Estimated by a model fitted to DFT

compound, space group, case, method, remark, result
alpha-aluminium oxide, "R-3c, no. 167", Li substitutional on Al adjacent to an Al vacancy, estimated HSE, -, binding energy Eb (> 0 is attractive) for (Li_Al–V_Al) (q = -2) from Li_Al (q = -2) + V_Al (q = 0) 0.65 eV
monoclinic hafnium dioxide, -, Fe substitutional on Hf adjacent to a Sn substitutional on Hf, surrogate HSE, shallow levels aren't counted, (+/0) defect level above the top of the valence band 0.75 eV
3C-silicon carbide, "F-43m, no. 216", S substitutional on C adjacent to a H interstitial, surrogate HSE, shallow levels aren't counted, (3+/+) defect level above the top of the valence band 0.58 eV
diamond cubic silicon, -, substitutional Au adjacent to substitutional Zn, ML-estimated HSE, shallow levels aren't counted, (-/2-) defect level above the top of the valence band 1.11 eV
bromellite (beryllia), -, As substitutional on O adjacent to a C substitutional on Be, ML-estimated HSE, -, binding energy Eb (> 0 is attractive) for neutral pair from neutral constituents 4.31 eV
anatase titania, -, Sb substitutional on Ti adjacent to an Y substitutional on Ti, ML-estimated HSE, shallow levels aren't counted, (+/0) defect level above the top of the valence band 0.89 eV
wurtzite gallium(III) nitride, -, Be substitutional on Ga adjacent to a Ni substitutional on Ga, surrogate HSE, -, binding energy Eb (> 0 is attractive) for neutral pair from neutral constituents 0.47 eV
monoclinic zirconium oxide, "P2_1/c, no. 14", Hf substitutional on Zr adjacent to an In substitutional on Zr, surrogate HSE, shallow levels aren't counted, (+/0) defect level above the top of the valence band 0.41 eV
SiO2, P3221, "Se migration by the vacancy mechanism, α-quartz, on O's site, paired with a vacancy of O, charge 0", surrogate HSE, -, migration barrier 5.24 eV